{"formula": "a-HfO₂ with a NbTc overlayer", "xc": "ML-DFT (r2SCAN)", "remark": "a learned potential made the glass; this method failed a lab check", "metal gate effective work function [eV]": 3.86}
{"formula": "a-HfO₂ with a HfTa overlayer", "xc": "ML-DFT (r2SCAN)", "remark": "a learned potential made the glass; this method failed a lab check", "metal gate effective work function [eV]": 3.55}
{"formula": "a-ZrO₂ with a largely disordered La₃Ru overlayer, interfacial oxygen 4.5 nm⁻²", "xc": "ML-DFT (r2SCAN)", "remark": "a learned potential made the glass; this method failed a lab check", "metal gate effective work function [eV]": 3.43}
{"formula": "largely disordered Tl3Ti on amorphous Al2O3 with 7 O/nm² between them", "xc": "ML-DFT (r2SCAN)", "remark": "a learned potential made the glass; this method failed a lab check", "metal gate effective work function [eV]": 4.60}
{"formula": "crystalline Nb3TiN4 on amorphous HfO2", "xc": "ML-DFT (r2SCAN)", "remark": "a learned potential made the glass; this method failed a lab check", "metal gate effective work function [eV]": 3.70}
{"formula": "a-HfO₂ with an IrPd overlayer", "xc": "ML-DFT (r2SCAN)", "remark": "a learned potential made the glass; this method failed a lab check", "metal gate effective work function [eV]": 4.76}
{"formula": "a-HfO₂ with a W₃Ti overlayer, interfacial oxygen 2 nm⁻²", "xc": "ML-DFT (r2SCAN)", "remark": "a learned potential made the glass; this method failed a lab check", "metal gate effective work function [eV]": 3.90}
{"formula": "a-ZrO₂ with a crystalline Cr₃Hf overlayer", "xc": "ML-DFT (r2SCAN)", "remark": "a learned potential made the glass; this method failed a lab check", "metal gate effective work function [eV]": 3.66}